Surrogate-model predictions

* Cmcm CaTi2O4(001) on I41md NbP(101): surrogate r2SCAN+rVV10 work of separation 2.16 J/m²